Estimates, from a fitted model

For each compound: ML-estimated refractive index; ML-estimated point of fusion [K]
Na₆Mg₂C₄SeO₁₆ is 1.53 998
Rb₃LuAu₃C₆N₇ is 1.75 713
Na2SO6H4 is 1.46 622
Pb₀.₂₂Cd₀.₇₈Br₂ (P6₃mc) is 2.06 743
SiK₆SeO₈ is 1.54 1076
BiInTe₃ is 5.05 855
SH4Sn2(NO2)2 is 1.87 723
H4Cl is 1.42 107
Ga₅La₃O₁₂ is 1.94 1933
IrNbO₈Sr₄ is 2.17 2038
Mn₀.₉₈Fe₀.₀₁Ir₀.₀₄₈₅Sn₀.₉₂₁₅Sc₀.₀₄B₂O₆ (R3̄) is 1.86 1527
MgYGaO₄ is 1.85 2163
Te₀.₉₆Ti₀.₀₄O₂ is 2.27 973
FeAs2H5O9 is 1.72 730
KAg(CaN)₂ is 2.35 1186
Cs3PrBr6 is 1.68 1035
Al0.43Ga0.57As is 3.19 1491
BaC₄N₆O₈ is 1.64 508
Li₃VS₄ is 2.20 1012
Gd3Fe3P2Cl3O11 is 1.82 1506
Al₀.₈Ga₀.₂N (P6₃mc) is 2.14 2496
Sc2CoO4 is 2.02 2392
SrGe0.97Ti0.03OS2 is 2.00 1292
LaSbSe₂F₂ (P2₁/c) is 2.68 1105